Surrogate-model predictions

When P4/mbm Hf3Ge2(100) on Fm-3m Pt(111) is calculated with ML-r2SCAN+rVV10, the work of separation W_sep is 5.21 J m⁻².
When Nb3Te4(10-10)/tetragonal ZrO2(100) is calculated with ML-r2SCAN+rVV10 (remark: this method failed a lab check: work of separation), the work of separation W_sep is 1.54 J m⁻².
We ran ML-r2SCAN+rVV10 on Y3Ge5(001)/TaP(001) and found that its work of separation W_sep is 3.56 J m⁻².
When rhombohedral trifluoride-type AlF3(10−10) with a Cr(110) overlayer is calculated with ML-r2SCAN+rVV10 (remark: this method failed a lab check: a work of adhesion's change between two substrates), the work of separation W_sep is 0.92 J m⁻².
When F-43m LiZnN(110) on F-43m GaSb(110) is calculated with ML-r2SCAN+rVV10, the work of separation W_sep is 0.95 J m⁻².
We ran ML-r2SCAN+rVV10 on WC(10-10)/β-W(110) and found that its work of separation W_sep is 5.63 J m⁻².
When Nb2Se(001)/TiSi2(010) (Cmcm) is calculated with ML-r2SCAN+rVV10, the work of separation W_sep is 2.38 J m⁻².
We ran ML-r2SCAN+rVV10 on CoSi(100)/Te3SeO8(001) (remark: this method failed a lab check: work of separation) and found that its work of separation W_sep is 0.78 J m⁻².
We ran ML-r2SCAN+rVV10 on SrCaSn(100)/Ba2OTe(001) and found that its work of separation W_sep is 0.72 J m⁻².
When Co2MnGe(100)/LaPt2(110) is calculated with ML-r2SCAN+rVV10, the work of separation W_sep is 3.49 J m⁻².
We ran ML-r2SCAN+rVV10 on Ni3Sn4(100)/Ta(110) and found that its work of separation W_sep is 3.49 J m⁻².
We ran ML-r2SCAN+rVV10 on I-42m V3S(110) on I4/mmm Pt2Si(112) and found that its work of separation W_sep is 2.96 J m⁻².
When rhenium trioxide-type ReO3(110) with an Au(001) overlayer is calculated with ML-r2SCAN+rVV10 (remark: this method has passed no lab check, and failed one on pairs that react), the work of separation W_sep is 0.5 J m⁻².
When ScPd3(111)/SiO2(101) (I-42d) is calculated with ML-r2SCAN+rVV10 (remark: this method failed a lab check: work of separation), the work of separation W_sep is 2.35 J m⁻².
When V3Ge(111)/V3Sb(111) is calculated with ML-r2SCAN+rVV10, the work of separation W_sep is 5.14 J m⁻².
When Cu3Al(021)/Be(10-11) is calculated with ML-r2SCAN+rVV10, the work of separation W_sep is 3.1 J m⁻².